* rhombohedral Ga2 Ni1 Si1 Tl2 in No. 146: ML-DFT (r2SCAN) N(EF) 0.331 per eV per atom
* tetragonal As5 B3 Se13 Sr4 in No. 82: ML-r²SCAN+rVV10 shifted to the HSE06 gap optical anisotropy Δn (589 nm) 0.26
* tetragonal lanthanum orthovanadate in No. 141: ML-DFT (r2SCAN) energy separation ΔE to the next valence band 0.017 eV
* monoclinic Ge5 Hf2 in No. 12: ML-DFT (r2SCAN) total magnetic moment per atom 0.000 μ_B/atom
* Ge2Mo(AsO4)(As2O7) in P21/c: ML-r²SCAN+U shifted to the HSE06 gap Abbe number Vd 29.7
* triclinic Au2 Ba1 S1 Se3 Si1 in No. 1: ML-r²SCAN+rVV10 shifted to the HSE06 gap E_onset (direct absorption, α = 10/μm) 3.18 eV
* orthorhombic Br4 Eu1 Mn1 in No. 47: ML-r²SCAN+rVV10 electron effective mass me* along the c direction 1.50 m0
* rhombohedral Cd3 O6 Sc2 in No. 160: ML-DFT (r2SCAN) total magnetic moment per atom 0.000 μ_B/atom
* glassy silicon magnesium oxynitride (Si0.66Mg0.34O1.107N0.369): ML-r²SCAN+rVV10 (remark: a learned potential made the glass) average coordination number of the cations 4.24
* Sc18Fe6Co4SbRh15 in R-3m: ML-DFT (r2SCAN) spontaneous magnetization 0.256 T
* triclinic H7Si14C14O3 in No. 2: ML-DFT (r2SCAN) bulk modulus 52 GPa
* tetragonal La1 Pt1 Si2 Y2 in No. 123: ML-DFT (r2SCAN) unscreened plasma energy (minimum over polarisation directions) 2.39 eV